Rough figures, taken from calculations and perturbed at random

approximate HSE predicts that O on C's site next to a vacancy of C in 4H-SiC (P63mc) has a binding energy of the complex ((O_{C}–V_{C})⁴⁺ formed from O_{C}²⁺ + V_{C}²⁺, positive if bound) of -2.04 eV.